Machine-learning estimates, not calculations

When Pd4Se(100)/CoB(110) is calculated with ML-estimated r²SCAN+rVV10, the ideal work of separation is 4 J/m².